Surrogate-model predictions

We ran ML-predicted HSE06 on a nearest-neighbor Ga$_\text{O}$–H$_\text{i}$ pair in low quartz (SiO$_{2}$) (remark: shallow levels aren't counted) and found that its (+2/+1) level relative to the valence band maximum is 2.26 eV.

We ran surrogate HSE06 on a nearest-neighbor Ag$_\text{Zr}$–W$_\text{Hf}$ pair in HfZrO$_{4}$ (space group #7) (an ordered alloy) (remark: shallow levels aren't counted) and found that its (+2/+1) level relative to the valence band maximum is 0.53 eV.